Estimates for ideal, clean interfaces

rock-salt PaAs(100)/TiO$_{2}$(100) [P4$_{2}$/mnm] stack / ML-r2SCAN+rVV10 (remark: this method failed a lab check: work of separation) / work of separation 1.7 J/m²
fcc Au(110)/AlB2-type ThNi$_{2}$(0001) stack / ML-r2SCAN+rVV10 / work of separation 3.1 J/m²
pyrochlore Bi$_{2}$Ru$_{2}$O$_{7}$(111)/trigonal MgI$_{2}$(0001) stack / ML-r2SCAN+rVV10 (remark: this method failed a lab check: work of separation) / work of separation 0.4 J/m²
cubic La(100)/cubic ZrIr$_{3}$(100) stack / ML-r2SCAN+rVV10 / work of separation 4.4 J/m²
tetragonal NbP(001)/hexagonal Hf(0001) stack / ML-r2SCAN+rVV10 / work of separation 4.5 J/m²
Fdd2 Y3Ge5(010) on P6/mmm BaAg5(10-10) / ML-r2SCAN+rVV10 / work of separation 1.5 J/m²
cubic NaCl(100)/B1 NaI(100) stack / ML-r2SCAN+rVV10 / work of separation 0.2 J/m²
I-42m Ag2ZnSnS4(001) on Fm-3m LiBr(100) / ML-r2SCAN+rVV10 / work of separation 0.4 J/m²